Machine-learning estimates, not calculations

Calculations on diffusing Cl interstitials [+3] in SiC (3C) with ML-predicted HSE06 yield a rate-limiting migration barrier of 2.66 eV.
Calculations on magnesium replacing a hafnium atom paired with interstitial nickel in polar orthorhombic HfO2 with ML-HSE06 yield a binding energy for E_F pinned at the conduction band's bottom of -0.12 eV.
Calculations on the first-neighbour pair formed by C at a site normally held by O and one La atom in place of a host Ti atom in rutile TiO2 with ML-predicted HSE06 (remark: shallow levels aren't counted) yield a +1/0 charge-state transition energy above the VBM of 2.69 eV.
Calculations on a Be_Si substitution paired with fluorine at an oxygen site in alpha-quartz SiO2 with surrogate HSE06 yield an energy released by the reaction Be_Si(0) + F_O(+1) → Be_Si–F_O(+1) of 1.67 eV.
Calculations on Sn at a site normally held by Cd as a nearest neighbour of an interstitial C atom in zinc-blende CdTe with ML-estimated HSE06 yield a binding energy at E_F = the conduction band's bottom of 0.66 eV.
With ML-HSE06, we obtain for Cd substituting for Mg next to Sc substituting for Mg in rock-salt MgO a neutral complex dissociation energy of 0.4 eV.
With ML-estimated HSE06, we obtain for substitutional B on the La sublattice next to S in place of one O atom in hexagonal La2O3 a fixed-charge binding energy (q = -2) of 1.49 eV.
With ML-predicted HSE06, we obtain for Ga on La's site next to Si on Al's site in rhombohedral LaAlO3 in R-3c (remark: shallow levels aren't counted) a transition level for +1/-1 relative to the VBM of 4.43 eV.
Calculations on Sn on the Ge site paired with an extra, interstitial N atom in zinc-blende SiGe (an ordered alloy) with ML-estimated HSE06 (remark: shallow levels aren't counted) yield a position of the +1/0 level above the VBM of 0.2 eV.
Calculations on Li at a site normally held by Ga adjacent to Cd substituting for Ga in monoclinic Ga2O3 with estimated HSE06 yield a binding energy of the pair in charge state -3 of -0.78 eV.
With ML-HSE06, we obtain for a complex of Cl on the O site and Na replacing an Al atom in α-Al2O3 a pair binding energy (Cl_O(+1) + Na_Al(+1) → Cl_O–Na_Al(+2)) of 1.03 eV.
With estimated r2SCAN, we obtain for the -5 state of substitutional In on the Ge sublattice diffusing with a Ge vacancy in GeO2 in P42/mnm (rutile) a migration enthalpy of 2.55 eV.
With ML-estimated HSE06, we obtain for a nearest-neighbor pair of an extra, interstitial nickel atom and substitutional tantalum on the zirconium sublattice in monoclinic ZrO2 in P21/c (remark: shallow levels aren't counted) a transition level above valence band (-1/-2) of 5.15 eV.
With ML-estimated HSE06, we obtain for a complex of F replacing a N atom and substitutional Ti on the Ga sublattice in wurtzite GaN a neutral-state association energy of 0.62 eV.
Calculations on Na at an interstitial site directly beside Sn at a site normally held by C in C in Fd-3m with ML-predicted HSE06 yield a fixed-charge binding energy (q = +1) of 0.03 eV.
With estimated HSE06, we obtain for Cd substituting for Hf and interstitial Cr side by side in HfZrO4 in Pc (an ordered alloy) an association energy for Cd_Hf(-2) + Cr_i(+3) → Cd_Hf–Cr_i(+1) of 1.91 eV.